Estimates from a network trained on simulations for materials that may not exist:

According to ML-r2SCAN+rVV10, amorphous Ge13Te52Se35 (remark: a learned potential made the glass) has a formation energy of 0.0 eV/atom.

At the ML model of a dielectric-dependent hybrid + spin-orbit coupling level, the interface of KNbO3 with Ag0.5K0.5NbO3 on a (001) PbSnO3 substrate (remark: this method failed a lab check) shows an electron barrier from the first layer into the second of 0.0 eV.